ML estimates for materials that may not exist (not calculations):

Mo₂N₃Sc in C2/m
functional: ML-r²SCAN
plasma frequency: 2.88 eV

Hg in the Rh matrix (T = 550 K)
functional: ML-r²SCAN
free energy of segregation to grain boundaries: -0.72 eV